# Output of a DFT surrogate

Crystal & Space group & Theory & Bulk/shear modulus ratio \\
\hline
InAg$_2$Sn$_3$Pt$_{12}$Au$_8$ & P4/mmm & ML-r²SCAN & 4.91 \\
Al(N2H5)2(SO4)2 & P-1 & ML-r2SCAN+U+rVV10 & 1.96 \\
HfAg$_2$Pt & P4/mmm & ML-r²SCAN & 3.12 \\
Sr$_3$La$_2$ & R$\bar{3}$ & ML-r²SCAN & 1.65 \\
Zr2In11Ag11 & P-3m1 & ML-r²SCAN & 3.31 \\
HfTi$_6$V$_2$ & C2/m & ML-r²SCAN & 2.53 \\
Ti$_{14}$Mn$_9$Si$_{18}$Ge$_6$ & P$\bar{3}$m1 & ML-r²SCAN & 1.33 \\
La$_5$GaSe$_2$ & I4/mcm & ML-r²SCAN & 2.04 \\
Y$_2$NiRh$_2$ & Immm & ML-r²SCAN & 3.89 \\
BaPdTl$_3$ & I4mm & ML-r²SCAN & 3.40 \\
Ti$_4$RhAg$_5$ & P4/m & ML-r²SCAN & 2.93 \\
NaInF4 & P21/c & ML-r²SCAN & 2.01 \\
TaSiCo$_2$ & P4/mmm & ML-r²SCAN & 2.04 \\
SrMg2BiSi & I4mm & ML-r²SCAN & 1.77 \\
Sc2OSb & R-3m & ML-r²SCAN & 2.59 \\
Ca$_3$La$_3$Y$_{12}$Sc$_4$V$_2$ & Cmc2$_1$ & ML-r²SCAN & 1.74 \\
Zn$_2$Ir$_2$Pd$_5$Ru$_5$Rh$_2$ & Fmm2 & ML-r²SCAN & 2.32 \\
Sc$_5$ZrRh$_6$ & Cmmm & ML-r²SCAN & 3.46 \\
MoMnGaC & P6$_3$mc & ML-r²SCAN & 1.69 \\
Sc2Mo6Ge3 & P-62m & ML-r²SCAN & 2.40 \\
Cu$_{5}$AgNiCa & Imm2, no. 44 & ML-r²SCAN & 2.81 \\
Mg$_5$Au$_5$Al$_2$ & Pbam & ML-r²SCAN & 2.70 \\
Ag$_2$ZnSiTe$_2$Se$_2$ & Fmm2 & ML-r2SCAN+rVV10 & 3.26 \\
AuSi$_2$ & C2/c & ML-r²SCAN & 2.49 \\
In$_2$CoMn$_3$(PO$_4$)$_6$ & P1 & ML-r2SCAN+U & 2.99 \\
CrMgOW & Cmc21 & ML-r²SCAN & 1.75 \\
NbV6Sn6 & P6/mmm & ML-r²SCAN & 1.39 \\
Mg$_5$Mn$_2$B$_8$Ir$_{21}$ & I4/mmm & ML-r²SCAN & 2.04 \\
Cs$_2$Sn$_2$S$_9$ & I4$_1$md & ML-r2SCAN+rVV10 & 1.93 \\
NbAl & P4/mmm & ML-r²SCAN & 2.54 \\
Sc$_3$Ga$_2$As$_{15}$Pd$_4$ & R3m & ML-r²SCAN & 2.01 \\
VNbS$_4$ & P2/m & ML-r2SCAN+rVV10 & 1.59 \\